Learned estimates of DFT results (not first-principles results)

| Formula | Space group | Case | Method | Result |
|---|---|---|---|---|
| Ba₉Hf₄F₃₄ | Cmcm | 300 K | ML-r2SCAN meta-GGA | k_L (no isotope scattering) 0.9 W m⁻¹ K⁻¹ |
| Tl2HgF8 | C2/m | - | ML-r2SCAN+rVV10 | compression modulus 80 GPa |